{"compound": "amorphous 68.4SiO2-25.7Y2O3-5.9Al2O3 (mol%)", "method": "ML-DFT-r2SCAN", "remark": "a learned potential made the glass", "estimated electronic band gap taking tail states into account [eV]": 4.7}
{"compound": "RaInCrF6", "space_group": "P3m1", "method": "ML-r2SCAN+U", "hole mass [mₑ]": 4}
{"compound": "KNbSi3O9", "space_group": "P-6c2", "method": "ML-DFT-r2SCAN", "static dielectric constant": 8}
{"compound": "GaRh3Al2", "space_group": "Cmmm", "method": "ML-DFT-r2SCAN", "estimated electronic band gap [eV]": 0.0}
{"compound": "GdHg8P15(001) surface", "space_group": "P1", "system": "from the bulk band edges", "method": "ML-r2SCAN+rVV10", "ionization potential [eV]": 4.8}
{"compound": "Mg2Cu–In2AsP(110) interface", "method": "ML-DFT-r2SCAN", "interfacial energy [J m-2]": 0.1}
{"compound": "crystalline Sc3Zr on top of a-Al2O3, with 7 interfacial O atoms per nm²", "method": "ML-DFT-r2SCAN", "remark": "a learned potential made the glass", "unrelaxed work of separation [J m-2]": 2.7}
{"compound": "V14Ag2RuWAu4", "space_group": "Pmm2", "method": "ML-DFT-r2SCAN", "electrical resistivity at 300 K [micro-ohm cm]": 108}
{"compound": "LiTbSe2", "space_group": "R-3m", "system": "at 300 K", "method": "ML-DFT-r2SCAN", "lattice thermal conductivity κ_l in the absence of isotopic disorder [W/(m·K)]": 2.2}
{"compound": "OCoP", "space_group": "Pnma", "system": "neutral cobalt vacancy, Co-rich", "method": "ML-DFT-r2SCAN", "E_form [eV]": 1.5}
{"compound": "LiBO2 (lithium metaborate)", "space_group": "R-3c", "method": "ML-DFT-r2SCAN", "remark": "without LO-TO splitting", "highest phonon wavenumber at q = 0 (without LO–TO splitting) [1/cm]": 1498}
{"compound": "monolayer SnS2 on Ti3C2Cl2", "method": "ML-r2SCAN+rVV10 with HSE06 band edges", "remark": "this method failed a lab check", "φ_Bn [eV]": 0.2}
{"compound": "Zn0.6875Cd0.3125Se/Zn0.5625Mg0.4375Se on GaAs(110)", "method": "ML-HSE06+SOC", "remark": "this method failed a lab check", "conduction band lineup (second layer measured from the first layer) [eV]": 0.5}
{"compound": "amorphous 72.4Ga2O3·22.4ZnO·5.2SnO2", "method": "ML-r2SCAN+rVV10", "remark": "a learned potential made the glass", "ρ [g/cm^3]": 5.3}
{"compound": "Au4Mg5P3", "space_group": "P1", "method": "ML-DFT-r2SCAN", "estimated electronic band gap [eV]": 0.0}
{"compound": "Na2BeO2", "space_group": "Fmmm", "system": "(111) surface", "method": "an ML model of the study of adsorption in HSE06+D4 (starting from r2SCAN's structures)", "H2O adsorption energy (HSE06+D4) [eV]": -1.0}
{"compound": "Tl5ScS4(100) surface", "space_group": "C2/m", "system": "from the bulk band edges", "method": "ML-r2SCAN+rVV10", "ionization potential [eV]": 4.0}
{"compound": "Bi-doped Ru at 850 K", "method": "ML-DFT-r2SCAN", "Gibbs energy of GB segregation [eV]": -1.0}
{"compound": "Sr4Au7Ag2", "space_group": "R-3m", "method": "ML-DFT-r2SCAN", "E_f [eV/atom]": -0.6}
{"compound": "ClF2 (chlorine difluoride)", "space_group": "Pbca", "system": "(001) surface plane, from the bulk band edges", "method": "ML-DFT-HSE06", "ionization potential [eV]": 8.9}
{"compound": "Ba2TiO4", "space_group": "I4/mmm", "method": "ML-DFT-r2SCAN", "remark": "without LO-TO splitting", "highest phonon wavenumber at q = 0 (without LO–TO splitting) [1/cm]": 500}
{"compound": "MgCd3O4", "space_group": "P-43m", "system": "hydrogen interstitial defect", "method": "an ML model of the study of a defect (r2SCAN, against HSE06's band edges, with one trapped carrier's self-interaction removed)", "remark": "further charges may be stable", "formation energy of the defect with the Fermi level at mid-gap, under growth conditions that favour it [eV]": -0.5}
{"compound": "UIn6H18C6Cl4O6", "space_group": "Pmc21", "method": "ML-r2SCAN+rVV10", "G [GPa]": 11}
{"compound": "NbCo2Mo2P2O15", "space_group": "P-1", "system": "temperature: 300", "method": "ML-r2SCAN+rVV10", "direction-averaged phonon thermal conductivity of the isotopically pure crystal at 300 K from the Boltzmann transport equation with r2SCAN [W/(m·K)]": 3.0}
{"compound": "Sc2Se2S", "space_group": "C2/m", "method": "ML-r2SCAN+rVV10", "direction-averaged phonon thermal conductivity of the isotopically pure crystal at 300 K from the Boltzmann transport equation with r2SCAN [W/(m·K)]": 5}
{"compound": "amorphous 55Al2O3-23.3SiO2-21.7MgO (mol%)", "method": "an ML model of a learned potential", "ρ [g/cm^3]": 2.8}
{"compound": "BiV5O14", "space_group": "P4/n", "method": "ML-r2SCAN+U", "E_f [eV/atom]": -2.2}
{"compound": "P63/mmc WS2(0001) on Fd-3m C(100)", "method": "ML-r2SCAN+rVV10 with HSE06 band edges", "valence band lineup (film measured from the substrate) [eV]": 1.0}
{"compound": "Lu2SnO4", "space_group": "R-3", "system": "(21-31) surface, from the bulk band edges", "method": "ML-DFT-HSE06", "ionization potential [eV]": 4.9}
{"compound": "Y6CoS4", "space_group": "Cmcm", "method": "ML-DFT-r2SCAN", "electrical resistivity at 300 K [micro-ohm cm]": 99}
{"compound": "Ca5LaTa6N6", "space_group": "C2/m", "method": "ML-DFT-r2SCAN", "E_f [eV/atom]": -1.0}
{"compound": "Rb8AuIn11", "space_group": "R-3c", "system": "temperature: 300", "method": "ML-DFT-r2SCAN", "direction-averaged phonon thermal conductivity of the isotopically pure crystal at 300 K from the Boltzmann transport equation with r2SCAN [W/(m·K)]": 0.26}